Surrogate-model predictions

tetragonal Ni3P(100)/hexagonal Zr5Al3C(10-11) by ML-predicted r2SCAN+rVV10 → work of separation per unit area 4.38 J/m²
cubic ScPd3(100)/tetragonal KN3(112) by ML-predicted r2SCAN+rVV10 (remark: this method failed a lab check: work of separation) → work of separation per unit area 0.77 J/m²
hexagonal Ti5Si3(0001)/trigonal PtS2(0001) by ML-predicted r2SCAN+rVV10 (remark: this method failed a lab check: work of separation) → work of separation per unit area 2.61 J/m²
Pm-3m TiRe(111) on Fm-3m PrH2(110) by ML-predicted r2SCAN+rVV10 → work of separation per unit area 2.91 J/m²
Pb(001) on OsB2(110) (ruthenium diboride structure) by ML-predicted r2SCAN+rVV10 (remark: this method has passed no lab check, and failed one on pairs that react) → interface separation energy 1.61 J/m²
Pnma TiSi(110) on Pbam Y4C5(010) by ML-predicted r2SCAN+rVV10 → work of separation per unit area 2.74 J/m²
hexagonal Mn5Ge3(10-10)/hexagonal Ru(10-11) by ML-predicted r2SCAN+rVV10 → work of separation per unit area 4.08 J/m²
tetragonal BiOF(001)/c-BN(110) by ML-predicted r2SCAN+rVV10 → work of separation per unit area 1.16 J/m²
NaF(110) (rock salt structure) with a Sc(0001) overlayer by ML-predicted r2SCAN+rVV10 (remark: this method failed a lab check: a work of adhesion's change between two substrates) → interface separation energy 0.99 J/m²
Pm-3m TmMg(100) on I-42d CuGaTe2(103) by ML-predicted r2SCAN+rVV10 (remark: this method failed a lab check: work of separation) → work of separation per unit area 2.45 J/m²
cubic VN(100)/tetragonal Zr3Te(110) by ML-predicted r2SCAN+rVV10 → work of separation per unit area 3.21 J/m²
Pm-3m Ni3Ge(111) on Fd-3m LiGa(111) by ML-predicted r2SCAN+rVV10 → work of separation per unit area 1.92 J/m²
orthorhombic Zr3AlN(021)/cubic La(111) by ML-predicted r2SCAN+rVV10 → work of separation per unit area 2.66 J/m²
tetragonal Ti5Se4(100)/anti-Ruddlesden-Popper Ca4P2O(001) by ML-predicted r2SCAN+rVV10 (remark: this method failed a lab check: work of separation) → work of separation per unit area 0.4 J/m²
tetragonal BaTiO3(100)/fluorite-type HgF2(110) by ML-predicted r2SCAN+rVV10 → work of separation per unit area 1.47 J/m²
cubic YB12(100)/cubic Cu3TaS4(100) by ML-predicted r2SCAN+rVV10 (remark: this method failed a lab check: work of separation) → work of separation per unit area 1.2 J/m²